TlScW2O8 (P2/c), v_Sc center
functional: ML-r²SCAN with HSE06 band edges
remark: further charges may be stable
ε(+1/0) − E_v: 0.75 eV